Properties predicted by machine learning for materials that may not exist:

According to ML-r2SCAN+rVV10, SrMg(110) [Pm3̄m] on Na₃OCl(100) [Pm3̄m] (remark: this method failed a lab check) has an ideal work of separation (W_sep) of 1.2 J/m2.

At the ML-r2SCAN+rVV10 level, Si5O2 in C2/c shows a bulk modulus B of 86 GPa.

At the ML-DFT (r2SCAN) level, amorphous Te-Sb-S-Si (38 at.% Sb, 10 at.% S and 8 at.% Si, balance Te) (remark: a learned potential made the glass) shows a static relative permittivity εr of 30.

At the ML-r2SCAN+rVV10 level, C₄H₁₇B₁₁ in P2₁/m, #11 shows a bulk modulus B of 10 GPa.

According to ML-r2SCAN+rVV10, CaMg₂N₂(0001) [P3̄m1] on SrF₂(111) [Fm3̄m] (remark: this method failed a lab check) has an ideal work of separation (W_sep) of 0.5 J/m2.

At the ML-HSE06 + SOC level, the Ga₀.₂₅Al₀.₇₅As/ZnTe₀.₅Se₀.₅ interface, coherently strained to (001)-oriented AlAs₀.₈₇₅Sb₀.₁₂₅ (remark: this method failed a lab check) shows a valence band offset ΔEv (positive if lower in ZnSe₀.₅Te₀.₅) of -0.1 eV.

According to ML-PBEsol+U, Rb₆Nb₃Cd₂F₂₂ in P1̄, #2 has a static dielectric constant of 8.

According to ML-r2SCAN+rVV10, amorphous Te-Ge-As (37 at.% Ge and 19 at.% As, balance Te) (remark: a learned potential made the glass) has a ΔE_form of 0.1 eV per atom.